Estimates for ideal, clean interfaces

MnBi(10-10) grown on Cu3Au(110) by estimated r2SCAN+rVV10 → W_sep 1.7 J/m2
TiO2(101) (P4_2/mnm) grown on Cs2O(0001) by estimated r2SCAN+rVV10 → W_sep 0.5 J/m2
Fd-3m HfMo2(110) on I-4 ZnAl2Se4(001) by estimated r2SCAN+rVV10 (remark: this method failed a lab check: work of separation) → W_sep 2.3 J/m2
Cmc21 Bi2SiO5(100) on F-43m AlAs(110) by estimated r2SCAN+rVV10 → W_sep 2 J/m2
P63/mmc Ru(10-10) on Im-3m V(100) by estimated r2SCAN+rVV10 → W_sep 5.7 J/m2
Ni2Si(101) grown on MgH2(101) by estimated r2SCAN+rVV10 (remark: this method failed a lab check: work of separation) → W_sep 1.9 J/m2
Ta3B2(100) grown on Ti2InN(0001) by estimated r2SCAN+rVV10 → W_sep 4.8 J/m2
ScGe(001) grown on Mo3Si(100) by estimated r2SCAN+rVV10 → W_sep 3.6 J/m2
Li(110) on top of TaN(001) (rock salt type) by estimated r2SCAN+rVV10 (remark: this method has passed no lab check, and failed one on pairs that react) → W_sep 1.7 J/m2
CoGa(110) grown on tetragonal PbTiO3(100) by estimated r2SCAN+rVV10 (remark: this method failed a lab check: work of separation) → W_sep 1.3 J/m2
Y5Si3(10-10) grown on InGaN2(010) [wurtzite (10-10)] by estimated r2SCAN+rVV10 (remark: this method failed a lab check: work of separation) → W_sep 2.7 J/m2
LuPd(110) grown on Li(111) by estimated r2SCAN+rVV10 → W_sep 1.5 J/m2